Surrogate-model predictions

When the silver–gallium complex (Ag_C–Ga_Si) in 4H-silicon carbide (#186) is calculated with ML-HSE06 (remark: shallow levels aren't counted), the ε(+2/+1) − E_v is 0.12 eV.